Surrogate-model predictions

cubic Al(110) with a hexagonal Co(10-10) overlayer by ML-estimated r2SCAN+rVV10 => work of separation (WoS) 4.24 J/m²
orthorhombic CaPtO3(001) with a cubic TaIr3(111) overlayer by ML-estimated r2SCAN+rVV10 (remark: this method failed a lab check: work of separation) => work of separation (WoS) 2.22 J/m²
YF3(001) (β-YF3 type)–Cr(110) interface by ML-estimated r2SCAN+rVV10 (remark: this method failed a lab check: a work of adhesion's change between two substrates) => interfacial cleavage energy 0.94 J/m²
tetragonal IrO2(110) with a tetragonal TaRu(111) overlayer by ML-estimated r2SCAN+rVV10 => work of separation (WoS) 4.52 J/m²
Ir(111) on LaScO3(010) (orthorhombic perovskite structure) by ML-estimated r2SCAN+rVV10 (remark: this method failed a lab check: a work of adhesion's change between two substrates) => interfacial cleavage energy 1.5 J/m²